Values estimated by a neural network for real and hypothetical materials.

ML-r²SCAN+U run on triclinic Cs2Zn(NO3)4(01-1) surface in P-1, No. 2, from the bulk band edges finished: VBM depth below vacuum = 6.76 eV
ML-HSE run on cubic TlMnCl3(100) surface in Pm-3m, No. 221, from the bulk band edges finished: VBM depth below vacuum = 6.96 eV